Neural-network predictions for materials that may not exist.

With ML-r2SCAN meta-GGA, we obtain for NiPdSc4Sn2 (space group R-3m) a plasma frequency of 3.1 eV.

Calculations on amorphous Si59Y41 oxynitride with 39% N with an ML model of a learned potential yield a dens. of 3.9 g/cc.

Calculations on a dilute Sb solute in Hf (space group P63/mmc) with ML-r2SCAN meta-GGA yield a heat of solution ΔH_sol from the pure element of -0.9 eV.

Calculations on Co6Ga5In (space group P-3m1) with ML-r2SCAN meta-GGA yield a heat of formation of -0.1 eV per atom.

Calculations on LiNiPO4 (space group Cmcm) with ML-HSE06 hybrid DFT yield an optical permittivity ε_opt of 3.1.

With ML-r²SCAN+rVV10, we obtain for R-3m Ba2PCl(10-14) on P63/mmc MoSe2(0001), fit 2 (remark: this method failed a lab check) a work of separation per unit area of 0.4 J/m².

Calculations on non-crystalline GaYOxNy (Ga:Y = 82:18, O:N = 40:60) with ML-r²SCAN+rVV10 (remark: a learned potential made the glass) yield an E of 131 GPa.

With ML-r²SCAN+rVV10, we obtain for MoNiO3 (space group R3c) a shear modulus of 83 GPa.

Calculations on Y3Al8Pd2Au (space group C2/m) with ML-r2SCAN meta-GGA yield a plasma frequency of 3.5 eV.

Calculations on Y16VRh15 (space group Fm-3m) with ML-r2SCAN meta-GGA yield a plasma frequency of 3.1 eV.

With ML-r²SCAN+rVV10 with HSE06 band edges, we obtain for the point defect Cl_Se in PaSe6Sr2Tl3 (space group C2/m) (at the chemical potential limit most favorable to the defect) (remark: further charges may be stable) a formation energy with the Fermi level at midgap of 0.7 eV.

With ML-r²SCAN+rVV10, we obtain for CsLiS3Th (space group Cmcm) a heat of formation of -2.0 eV per atom.